A fitted model's guesses for materials that may not exist (not calculations):

formula; symmetry; system; theory; result
Ba₂SnIrO₆; C2, no. 5; neutral vacancy on the O sublattice; ML-DFT-r2SCAN; change of the net moment by a vacancy 0.010 μB
SrAsSiO₅; P1̄, no. 2; -; ML-r2SCAN+U; universal anisotropy index 1.91
HfPt₅In₂; I4/mmm, no. 139; -; ML-DFT-r2SCAN; elastic constant (C11) 269 GPa
CdZn26S27; F-43m; -; ML-GW (G₀W₀@HSE06); estimated least direct gap with spin-orbit coupling 3.66 eV
Ba4Nb3F20; Cc; -; ML-r2SCAN shifted to the HSE06 gap; Abbe number 33.6
MgInGa₂; Pmmn, no. 59; -; ML-DFT-r2SCAN; interband ε2 (1.25 eV) 59.4
Pd3Sn2As; R-3; -; ML-DFT-r2SCAN; interband ε2 (5 eV) 6.95
Ta₉O₂₁(AsO₄); P2₁, no. 4; -; ML-r2SCAN shifted to the HSE06 gap; birefringence at 589 nm 0.059